YAu2Sn2 (I4/mmm)
functional: ML-r2SCAN
ΔEf: -0.42 eV per atom

P42/mnm GeO2(110) on I4/mmm Sr2ZnN2(001)
functional: ML-r2SCAN+rVV10 with HSE06 band edges
band offset VBM(GeO2) − VBM(Sr2ZnN2): -3.34 eV

Al6Co3NiAg5W (P2/m)
functional: ML-r2SCAN
ΔEf: -0.20 eV per atom

amorphous Al84Ga11Zn5 oxide
functional: ML-r2SCAN+rVV10
remark: a learned potential made the glass
elastic modulus: 154 GPa